ML estimates for materials that may not exist (not simulated directly):

When yttrium hafnium nickel sulfide (Y12Hf7Ni4S14) [C2/m] is calculated with ML-DFT-r2SCAN, the bulk modulus B is 104 GPa.